{"compound": "Y6Rh5Zn", "space_group": "Immm", "method": "ML-r2SCAN", "wavelength (dip in reflectance) [nm]": 454}
{"compound": "C8H8FNRu", "space_group": "Cc", "method": "ML-r2SCAN+rVV10 shifted to the HSE06 gap", "direct absorption at 589 nm [per μm]": 0.0}
{"compound": "LiCrSiO4", "space_group": "P23", "system": "neutral O vacancy", "method": "ML-r2SCAN+U", "change of the net moment by a vacancy [μB]": -0.004}
{"compound": "Yb4CuPd", "space_group": "F-43m", "method": "ML-r2SCAN", "Debye temperature [K]": 165}